Machine-learned estimates follow: all values approximate what the named method would give, and none is a calculation or measurement. Some random noise has been added.

System: Hf on the Ge sublattice as a nearest neighbour of Bi occupying one Ge site in SiGe, ordered as zinc blende (the real alloy is random); functional: estimated HSE06; pair binding energy (energy of the isolated neutral defects minus that of the neutral pair): 0.4 eV.
In the estimated HSE06 description of the 1NN complex of Cl occupying one O site with interstitial H in Sc2O3 (Ia-3), the neutral-pair binding energy is about 0.00 eV.
The estimated HSE06 interstitial binding energy (relative to the existing neutral cluster and a distant neutral interstitial, positive if bound) for germanium containing a single Zr interstitial attached to a vacancy decorated with three Al on adjacent substitutional sites is 2.0 eV.
The estimated HSE06 number for the defect-pair binding energy of the nearest-neighbour pair of Fe substituting for Si and Fe substituting for Si in SiGe, ordered as zinc blende (the real alloy is random) (remark: all defects neutral) is 0.45 eV.
As for a single H atom replacing O directly beside P occupying one O site in ZrO2, the binding energy (neutral pair relative to its separate neutral parts, positive if bound) with estimated HSE06 comes out at 0.31 eV.
The relaxed separation energy per unit area obtained with estimated r2SCAN for the CuPd(110)/monoclinic tungsten trioxide-type WO3(010) boundary decorated with 6.3 H atoms per square nanometre (remark: not checked against measurements) is 0.33 J/m².
Our estimated HSE06 estimate of the binding energy (energy released when two neutral defects form a neutral pair) for the nearest-neighbour pair of a single Ta atom replacing Ga and a vacancy left by a missing O atom in InGaZnO4 is -0.42 eV.
Question: For a vacancy with two Ge on neighbouring lattice sites in silicon with Ti at an interstitial site attached (remark: all defects neutral), what is the interstitial-to-cluster binding energy in estimated HSE06? Answer: 3.1 eV.
For a complex of one vacancy and two Se and two N on adjoining lattice sites in germanium, we find the estimated HSE06 total complex binding energy (summed formation energies of the neutral constituents minus that of the neutral cluster) to be 8.1 eV.
In the case of a single Ru atom replacing Ge with the Sr_Ge substitutional defect as its nearest neighbour in germanium, the neutral-pair binding energy from estimated HSE06 is 1.4 eV.
We report the estimated r2SCAN bulk-to-interface transfer energy (dopant energy at the best interface site minus that in the semiconductor) for a substitutional Sn atom placed at the IrSi-on-SiGe(110) interface (remark: an idealized interface) as about 0.0 eV.
Method: estimated r2SCAN; property: interface segregation energy (referenced to the dopant inside the semiconductor, negative if the best interface site attracts it); structure: the BaSi (relaxed from COD 2311051)/Si(001) heterointerface hosting one Ta atom in an interstitial position (remark: an idealized interface); value: -1.5 eV.
Checked the estimated r2SCAN+rVV10 work of adhesion (energy per area to part the interface into relaxed surfaces, leaving the impurity where the energy is lower) for Cd(0001)/ZrO2(100) (polar orthorhombic hafnia structure) with 9.1e14 B atoms per square centimetre between film and substrate (remark: this method failed a lab check: a work of adhesion's change between two substrates) and got 0.5 J/m².
